Surrogate-model predictions

We ran estimated r2SCAN+rVV10 on the β-W(111)/KLaO<sub>2</sub>(0001) interface (remark: this method failed a lab check: work of separation) and found that its interface separation energy is 0.5 J m⁻². When Pm-3m YPd3(111) on F-43m SiGe(110) is calculated with estimated r2SCAN+rVV10 (remark: this method failed a lab check: work of separation), the interface separation energy is 2.7 J m⁻². We ran estimated r2SCAN+rVV10 on Cmcm Fe3Al2Si4(010) on Pnma TiSi(001) and found that its interface separation energy is 2.6 J m⁻². When the ThTe(100)/ScGe<sub>2</sub>(010) interface is calculated with estimated r2SCAN+rVV10, the interface separation energy is 4 J m⁻². We ran estimated r2SCAN+rVV10 on the Ni<sub>2</sub>Si(001)/BaAg<sub>2</sub>(121) interface and found that its interface separation energy is 2.1 J m⁻². We ran estimated r2SCAN+rVV10 on Mg(0001) on TaN-ended Ta2N(−12−11) (ε-Fe2N structure) (remark: this method has passed no lab check, and failed one on pairs that react) and found that its work of interfacial separation per unit area is 2.5 J m⁻². We ran estimated r2SCAN+rVV10 on the SiO<sub>2</sub>(100) (P4<sub>1</sub>2<sub>1</sub>2)/hexagonal CdS(11-20) interface and found that its interface separation energy is 1.2 J m⁻². We ran estimated r2SCAN+rVV10 on I41/amd WB(001) on Fddd RuAl2(111) (remark: this method failed a lab check: work of separation) and found that its interface separation energy is 3.1 J m⁻². When the TaN(10-10) (P-62m)/PtSb(10-10) interface is calculated with estimated r2SCAN+rVV10, the interface separation energy is 2.2 J m⁻². We ran estimated r2SCAN+rVV10 on the InSb(111)A/PtS<sub>2</sub>(0001) interface and found that its interface separation energy is 0.4 J m⁻². When the Ti<sub>3</sub>AlN(110)/Pd<sub>4</sub>Se(100) interface is calculated with estimated r2SCAN+rVV10, the interface separation energy is 5.2 J m⁻². When the AlSb(110)/Ba<sub>2</sub>MgWO<sub>6</sub>(100) interface is calculated with estimated r2SCAN+rVV10, the interface separation energy is 0.6 J m⁻². When the Pd<sub>2</sub>Ge(10-10)/KBr(110) interface is calculated with estimated r2SCAN+rVV10 (remark: this method failed a lab check: work of separation), the interface separation energy is 0.6 J m⁻². When the PrOCl(001)/cubic ZnS(110) interface is calculated with estimated r2SCAN+rVV10, the interface separation energy is 0.2 J m⁻². When I41md NbP(001) on P42/mnm RuO2(100) is calculated with estimated r2SCAN+rVV10, the interface separation energy is 4.1 J m⁻². We ran estimated r2SCAN+rVV10 on Pbcn Mo2C(010) on Pm-3m TbHg(111) and found that its interface separation energy is 3.7 J m⁻².